Output of a DFT surrogate for materials that may not exist (not simulated directly):

When Sc4RhMg2Au (space group R-3m) is calculated with ML-DFT (r2SCAN), the −ε′/ε″ (633 nm) is 0.16.
When YMgGa4 (space group F-43m) is calculated with ML-DFT (r2SCAN), the −ε′/ε″ (633 nm) is 0.39.
We ran ML-DFT (r2SCAN) on SrIr2SnMg (space group P4/nmm) and found that its −ε′/ε″ (633 nm) is 0.11.
When Tb2InSb2S3 (space group R-3m) is calculated with ML-r2SCAN+rVV10, the −ε′/ε″ (633 nm) is 0.07.
When NbPt5Cu2 (space group I4/mmm) is calculated with ML-DFT (r2SCAN), the −ε′/ε″ (633 nm) is 0.03.
We ran ML-DFT (r2SCAN) on ZrRh2In (space group P4/mmm) and found that its −ε′/ε″ (633 nm) is 0.00.
We ran ML-DFT (r2SCAN) on Ga2WIr (space group P4/mmm) and found that its −ε′/ε″ (633 nm) is 0.07.
When Ta2Ni2Pt2W3 (space group R-3m) is calculated with ML-DFT (r2SCAN), the −ε′/ε″ (633 nm) is 0.02.
We ran ML-DFT (r2SCAN) on BaSr6Ga4Cu (space group Pmm2) and found that its −ε′/ε″ (633 nm) is 0.21.
We ran ML-DFT (r2SCAN) on SrZr2Rh3 (space group P4/mmm) and found that its −ε′/ε″ (633 nm) is 0.10.
When Sn2SbTe2Pd9 (space group C2/m) is calculated with ML-DFT (r2SCAN), the −ε′/ε″ (633 nm) is 0.40.
We ran ML-DFT (r2SCAN) on Ba2Ag4ZnGa3 (space group Cmm2) and found that its −ε′/ε″ (633 nm) is 0.63.
When Au2TaZn (space group I4/mmm) is calculated with ML-DFT (r2SCAN), the −ε′/ε″ (633 nm) is 0.22.
We ran ML-DFT (r2SCAN) on Ti5Nb2Rh (space group Fmm2) and found that its −ε′/ε″ (633 nm) is 0.21.
When Ni3Ge (space group Pm-3m) is calculated with ML-DFT (r2SCAN), the −ε′/ε″ (633 nm) is 0.60.
We ran ML-DFT (r2SCAN) on TiNi7Te2As2 (space group P-62c) and found that its −ε′/ε″ (633 nm) is 0.14.
When Mg3GeIn (space group C2/m) is calculated with ML-DFT (r2SCAN), the −ε′/ε″ (633 nm) is 0.25.
We ran ML-DFT (r2SCAN) on Ag4Pd5Zr6 (space group R3m) and found that its −ε′/ε″ (633 nm) is 0.14.
We ran ML-DFT (r2SCAN) on Sc2Co4InGa (space group P4/mmm) and found that its −ε′/ε″ (633 nm) is 0.01.
We ran ML-DFT (r2SCAN) on Hf2TaAl (space group P4/mmm) and found that its −ε′/ε″ (633 nm) is 0.01.
We ran ML-DFT (r2SCAN) on MgZnCoPd6 (space group I2_12_12_1) and found that its −ε′/ε″ (633 nm) is 0.42.
We ran ML-DFT (r2SCAN) on Mg3Sb (space group Pmmn) and found that its −ε′/ε″ (633 nm) is 0.28.
When Sr2Ga4IrPt4Rh (space group I-4) is calculated with ML-DFT (r2SCAN), the −ε′/ε″ (633 nm) is 0.27.
When La2PdPtSi4 (space group Amm2) is calculated with ML-DFT (r2SCAN), the −ε′/ε″ (633 nm) is 0.05.
When Y4Cu2Te3Pd27 (space group P-1) is calculated with ML-DFT (r2SCAN), the −ε′/ε″ (633 nm) is 0.08.
When Ca12Zn2FePo2P2 (space group I-4m2) is calculated with ML-r2SCAN+rVV10, the −ε′/ε″ (633 nm) is 0.04.
When Y12Co5Hg (space group Immm) is calculated with ML-DFT (r2SCAN), the −ε′/ε″ (633 nm) is 0.03.
When LaCaIr2O2 (space group P-4m2) is calculated with ML-DFT (r2SCAN), the −ε′/ε″ (633 nm) is 0.09.
When Y3Au2Ga3 (space group Cmcm) is calculated with ML-DFT (r2SCAN), the −ε′/ε″ (633 nm) is 0.21.
When MgAg8Al2 (space group C2/m) is calculated with ML-DFT (r2SCAN), the −ε′/ε″ (633 nm) is 1.30.
When La5IrIn2 (space group Pbam) is calculated with ML-r2SCAN+rVV10, the −ε′/ε″ (633 nm) is 0.16.
We ran ML-DFT (r2SCAN) on Ac3Os (space group R-3m) and found that its −ε′/ε″ (633 nm) is 0.09.